Estimates from a network trained on simulations (not first-principles results)

Compound, Symmetry, Functional, Result
CsTlAs, C2/m, ML-r²SCAN+rVV10, average linear thermal expansion coefficient at 300 K 22.9 10⁻⁶/K
GaFeAg6Sb5, I4mm, "ML-r²SCAN, quasi-harmonic to first order", mean linear thermal expansion coefficient at 300 K from r2SCAN 20.0 10⁻⁶/K
C₉H₁₂BrN₃O₄S, P1̄, ML-DFT (r2SCAN), average linear thermal expansion coefficient at 300 K 22.1 10⁻⁶/K
Ga₂TaO₅, P1̄, "ML-r²SCAN, quasi-harmonic to first order", mean linear thermal expansion coefficient at 300 K from r2SCAN 5.8 10⁻⁶/K
Cu₅GeP, P4/mmm, ML-DFT (r2SCAN), average linear thermal expansion coefficient at 300 K 17.9 10⁻⁶/K
Sr₅VO₆, C2/m, ML-r²SCAN+U, average linear thermal expansion coefficient at 300 K 12.7 10⁻⁶/K
scandium monophosphide, Fm3̄m, ML-DFT (r2SCAN), average linear thermal expansion coefficient at 300 K 9.6 10⁻⁶/K
Ta₈Mn₃Ga₃Pt₂, Amm2, ML-DFT (r2SCAN), average linear thermal expansion coefficient at 300 K 7.5 10⁻⁶/K
SrCo₆O₁₁, P6₃/mmc, ML-r²SCAN+U, average linear thermal expansion coefficient at 300 K 7.2 10⁻⁶/K
La₂YRh₄Ga₃, P4̄m2, "ML-r²SCAN, quasi-harmonic to first order", mean linear thermal expansion coefficient at 300 K from r2SCAN 10.7 10⁻⁶/K
Ti₃MoGa₂, P3̄m1, "ML-r²SCAN, quasi-harmonic to first order", mean linear thermal expansion coefficient at 300 K from r2SCAN 8.2 10⁻⁶/K
Fe₂ZrIn, Fm3̄m, ML-DFT (r2SCAN), average linear thermal expansion coefficient at 300 K 12.7 10⁻⁶/K